Machine-learning estimates, not calculations

Crystal  Space group  System  Method  Result
silicon  -  interstitial Na next to interstitial Si  ML-predicted HSE06  fixed-charge binding energy for Na_i(+1) + Si_i(+2) → Na_i–Si_i(+3) -0.43 eV
α-Al2O3  -  Ba on Al's site next to C on Al's site  ML-HSE06  binding energy associated with Ba_Al(-1) + C_Al(0) → Ba_Al–C_Al(-1) 1.25 eV
InGaZnO4  P2/m  Ca occupying one Ga site adjacent to the Ga_Zn substitutional defect, an ordered alloy  surrogate HSE06  equilibrium binding energy at mid-gap 0.43 eV
diamond  -  I_C substitutional defect with substitutional Mg on the C site as its nearest neighbour  ML-predicted HSE06  pair binding energy at total charge +2 5.51 eV
β-Ga2O3  -  nearest-neighbor pair of interstitial sodium and a gallium atom at an interstitial site  ML-predicted HSE06  binding energy (positive if they attract) (Ga_i(+3) + Na_i(+1) → Ga_i–Na_i(+4)) -0.87 eV
2H-AlN  -  vacancy left by a missing Al atom next to a single Fe atom replacing Al  ML-predicted HSE06  binding energy (positive if they attract) (Fe_Al(0) + v_Al(-2) → Fe_Al–v_Al(-2)) 0.4 eV
zinc-blende GaAs  -  complex of Li on the Ga site and substitutional Si on the As sublattice  ML-HSE06  binding energy (positive if they attract) (Li_Ga(0) + Si_As(-1) → Li_Ga–Si_As(-1)) 0.52 eV
wurtzite GaN  -  As_Ga-Ni_i pair  surrogate HSE06  binding energy for all-neutral constituents 0.71 eV